Machine-learning estimates, not calculations

Q: What does ML-estimated HSE06 hybrid DFT give for P on Al's site next to interstitial vanadium (V, which isn't a vacancy) in α-Al2O3 (R-3c)?
A: The E_bind (isolated defects minus complex) for (P_{Al}–vanadium_{i})′′′ from P_{Al}′′ + vanadium_{i}′ is 3.6 eV.